Task: estimate the ML-r²SCAN shifted to the HSE06 gap result for RbEuV4O12 in P21/c.
Answer: optical birefringence (λ → ∞) 0.036

Task: estimate the ML-r²SCAN+rVV10 result for P-6m2 LiPd(10-11) on P63/mmc Mg(10-10).
Answer: Φ(LiPd) − Φ(Mg) 0.06 eV